Approximate values: calculated results with some random noise added.

We consider migration of the Ga_{Sn}–v_{Sn} pair in rutile tin(IV) oxide (q=-5) (remark: r2SCAN's barrier changed by -0.32 eV from the smaller supercell to the larger, so it may not be converged in the cell's size; The guest and the vacancy have formal charges of one sign, so they may repel, and be kept together only by the definition), for which the approximate r²SCAN migration barrier (along [0 0 1]) is about 2.17 eV.
The approximate r²SCAN number for the migration barrier (in all three dimensions) of Sn hopping between interstitial positions in cuprite red copper oxide (q=+2) is about 0.15 eV.
Note on N hopping between interstitial positions in bulk 2H-moly disulfide (q=-1): migration barrier (within the (0 0 1) plane) with approximate r²SCAN is 2.71 eV.
Going by approximate r²SCAN, the migration barrier (along [0 0 1]) for Cl hopping between interstitial positions in orthorhombic disilicon dinitride oxide (q=-1) should be 0.55 eV.
The predicted migration barrier (in all three dimensions) for C migration by the interstitial mechanism in MgO (Fm-3m, rock-salt, charge +4), using approximate HSE, is 2.65 eV.
The approximate r²SCAN number for the migration barrier (along [0 1 0]) of Co hopping between interstitial positions in θ-aluminum(III) oxide (q=0, unpaired electrons: 1) is about 0.4 eV.
For reference, the approximate HSE migration barrier (in all three dimensions) for migration of the Ga_{In}–v_{In} pair in bixbyite diindium trioxide (q=-3) is about 1.9 eV.
Q: What is the approximate HSE migration barrier (in all three dimensions) for Ga migration by the interstitial mechanism in ZnS (F-43m, zinc-blende, charge +1)? A: about 0.6 eV.
Within the approximate HSE approximation, the migration barrier (in all three dimensions) for Cl hopping between interstitial positions in zinc blende gallium monophosphide (q=-1) takes the value about 0.20 eV.
At the approximate r²SCAN level, the migration barrier (within the (0 0 1) plane) for Br migration by the interstitial mechanism in GaN (P63mc, wurtzite, charge +1) (remark: In r2SCAN a form with the displaced host atom further from the guest, or the host further rearranged, lies up to 0.2 eV below the lowest compact form) is 1.19 eV.
The approximate HSE number for the migration barrier (in all three dimensions) of Cu migration by the interstitial mechanism in In2O3 (Ia-3, bixbyite, charge +2, unpaired electrons: 1) is 0.63 eV.
